Estimated by a model fitted to DFT

4H-SiC, nearest-neighbor pair of a potassium interstitial and substitutional nitrogen on the carbon sublattice / surrogate HSE06 / binding energy (positive if they attract) (Fermi level at the valence band's top) -0.48 eV